Estimated by a model fitted to DFT

At the estimated HSE06 level, the Co_i-Li_i complex in monoclinic HfO2 (remark: shallow levels aren't counted) shows a depth of the +4/+3 level below the CBM of 4.49 eV.
According to ML-predicted HSE06, a F_P substitution beside Cl on the P site in zinc-blende InP [F-43m] (remark: shallow levels aren't counted) has a +2/+1 level below the conduction band minimum of 0.31 eV.